Estimated by a model fitted to DFT

monoclinic HfO2, N_O-N_i pair by ML-HSE06 -> defect-pair binding energy for N_O(-1) + N_i(-1) → N_O–N_i(-2) -0.09 eV